Estimates, from a fitted model

RbZnP possesses an ML-estimated band gap of 1.56 electronvolts.
fwiw the ML-estimated band gap of Li$_{0.51}$AlAg$_{0.49}$Se$_2$ is 2.8 eV